Machine-learning estimates, not calculations

formula; functional; work of separation [J/m²]
P41212 TeO2(100) on I-42d CuBSe2(110); ML-estimated r2SCAN+rVV10; 0.36